# Estimates from a network trained on simulations for known or invented materials

With ML-r2SCAN meta-GGA, we obtain for cubic GaLaNiPd (F-43m) a unscreened plasma energy of free electrons of 4.79 eV.